A fitted model's guesses for materials that may not exist (not simulated directly).

76SiO2·19.8SrO·2.1B2O3·2.1Al2O3 glass by ML-r2SCAN+rVV10 (remark: a learned potential made the glass) => E 61 GPa